Estimated by a model fitted to DFT

| Crystal | Functional | Remark | Work of separation (WoS) [J/m2] |
|---|---|---|---|
| P63/mcm Ta5N6(0001) on P-3m1 Ba5Nb4O15(0001) | ML-r2SCAN+rVV10 | this method failed a lab check: work of separation | 2.36 |
| fcc Ni(110) covered by L12 NbIr3(100) | ML-r2SCAN+rVV10 | - | 4.94 |
| orthorhombic Ag2BaSnSe4(001) covered by fcc Co(110) | ML-r2SCAN+rVV10 | this method failed a lab check: work of separation | 1.96 |
| monoclinic TaSb2(10-1) covered by tetragonal Mo5Si3(110) | ML-r2SCAN+rVV10 | - | 2.1 |
| rhombohedral NaInSe2(10-14) covered by monoclinic As2Se3(010) | ML-r2SCAN+rVV10 | - | 0.34 |
| monoclinic LuNbO4(110) covered by orthorhombic Ba2ZnAs2(010) | ML-r2SCAN+rVV10 | - | 1.07 |
| Fm-3m Co(111) on P-3m1 PdTe2(0001) | ML-r2SCAN+rVV10 | - | 2.03 |
| cubic Si(100) covered by hexagonal ScB2(11-20) | ML-r2SCAN+rVV10 | this method failed a lab check: work of separation | 2.91 |
| Pm-3m Cu3Au(111) on Pnma Fe3C(010) | ML-r2SCAN+rVV10 | - | 3.45 |
| Fddd RuGa2(111) on P-3m1 BaMg2Sb2(10-11) | ML-r2SCAN+rVV10 | - | 1.35 |
| hexagonal Ta3AlC2(0001) covered by cubic V3Si(111) | ML-r2SCAN+rVV10 | - | 4.47 |
| TiO2(101) (I41/amd) covered by cubic CoSi2(110) | ML-r2SCAN+rVV10 | this method failed a lab check: work of separation | 1.04 |